Values estimated by a neural network (not first-principles results).

ML-r²SCAN gives a-Sn21Ga6.5Si6.9O65.6 (remark: a learned potential made the glass) an ε_s of 11.8.
ML-r²SCAN gives a-Ti28.3Zr3Ge2O66.7 (remark: a learned potential made the glass) an ε_s of 28.7.